Estimates for ideal, clean interfaces

## La (001)/Si2N2O (010)
ML-r2SCAN+rVV10 results
remark: this method failed its lab check
ideal work of separation: 2.66 J/m2

## I4/mmm MoSi2 (101)/R-3c Ni3C (10-14)
ML-r2SCAN+rVV10 results
ideal work of separation: 4.59 J/m2

## P-6m2 TaN (10-11)/Fm-3m Pb (111)
ML-r2SCAN+rVV10 results
ideal work of separation: 2.39 J/m2

## I4/mmm Pt2Si(100) on C2/c Ta2O5(110)
ML-r2SCAN+rVV10 results
remark: this method failed a lab check: work of separation
ideal work of separation: 1.12 J/m2

## P6/mmm CoSn (20-21)/I4/mmm TiH2 (101)
ML-r2SCAN+rVV10 results
ideal work of separation: 2.03 J/m2

## Im-3m W (100)/I4/mmm PbF4 (001)
ML-r2SCAN+rVV10 results
remark: this method failed a lab check: work of separation
ideal work of separation: 6.3 J/m2

## P6/mmm ZrB2 (0001)/P-3m1 HfS2 (0001)
ML-r2SCAN+rVV10 results
remark: this method failed a lab check: work of separation
ideal work of separation: 2.19 J/m2

## F-43m InAs (100)/I-42d MgGeAs2 (001)
ML-r2SCAN+rVV10 results
ideal work of separation: 2.86 J/m2

## P6_3/mcm Sc5Ge3 (10-10)/Pnma LaInO3 (100)
ML-r2SCAN+rVV10 results
remark: this method failed a lab check: work of separation
ideal work of separation: 3.31 J/m2

## Fd-3m YRh2(110) on Pnnm NiSb2(110)
ML-r2SCAN+rVV10 results
ideal work of separation: 3.21 J/m2

## Fm-3m HfB12(100) on P63/mmc Ho(10-10)
ML-r2SCAN+rVV10 results
ideal work of separation: 4.25 J/m2

## P4/nmm BiOI (001)/Fm-3m Rb2SnCl6 (110)
ML-r2SCAN+rVV10 results
ideal work of separation: 0.13 J/m2